ML-r2SCAN+U gives CaHfV<sub>3</sub>Cu<sub>2</sub>O<sub>13</sub> (space group P2<sub>1</sub>, No. 4) a predicted band gap of 0.6 eV. ML-r2SCAN predicts that Ba<sub>2</sub>GaTaO<sub>6</sub> (space group P2/m, No. 10) has a predicted band gap of 4.2 eV.